Estimates, from a fitted model

For each compound: ML-estimated heat of formation [eV/atom]; ML-estimated Debye characteristic temperature [K]; ML-estimated point of fusion [K]
Ba4Co3O11 (barium cobalt oxide): -2.1 320 1509
TlKTe2 (thallium potassium telluride): -0.62 130 840
InO2: -1.5 430 1816
TbOF: -4.2 405 2425
K2WSe4 (potassium tungsten selenide): -0.9 133 860
HfH4 (hafnium hydride): -0.32 467 1181
Er5Si3 (erbium silicide): -0.8 304 2146
ErMnCl7 (erbium manganese chloride): -1.7 181 606
intermetallic FeIn5: -0.01 205 662
Li2Nd: -0.02 202 698
NdV3O9 (neodymium vanadium oxide): -2.7 350 1304
CsCCl2: -1.2 136 549
Ga3Re: -0.17 334 1355
CeZn6Si4: -0.25 379 1215
Na0.021Li0.009PbO2 (sodium lithium lead oxide): -1.0 293 1319
MnN2 (manganese nitride): 0.06 490 1170
Eu2Ga2FeTe4Se3: -1.0 176 1142
InCl3 (indium chloride): -1.4 166 681
H4SBr2F6: -1.2 161 222
PtAl5: -0.47 410 1272
intermetallic CeZn6 [Pm-3m, cubic]: -0.29 312 1214
intermetallic Ca8V3: 0.13 233 997
MgSiF6 [R-3m, rhombohedral]: -3.7 478 887
LaPd2: -0.8 218 1627
BaSi2Dy2O8: -3.6 423 2081
AlCO5Sb: -2.1 387 1007
EuF(FH): -3.0 288 1060
Na3Ga9TcO17 (sodium gallium technetium oxide): -2.1 418 1518
Tl3AgSe2 (thallium silver selenide): -0.32 116 782
Dy2Sc5Ir2ClO14: -3.0 413 1905
ErCI3Cl4: -1.0 115 491
Rb2NaSmI6 (rubidium sodium samarium iodide) [Fm-3m, cubic]: -1.7 112 885